Calculated results with some random noise added

## wurtzite GaN, one Mn atom in place of a host Ga atom as a nearest neighbour of Al on the Ga sublattice
approximate HSE06 results
charge transition level (0/-1) below the conduction band minimum: 1.52 eV

## monoclinic HfO2 in P21/c, Si on Hf's site next to Sr on Hf's site
approximate HSE06 results
remark: some electrons of Si_Hf–Sr_Hf(-4) may be the host's own
charge transition level (-2/-4) below the conduction band minimum: 0.21 eV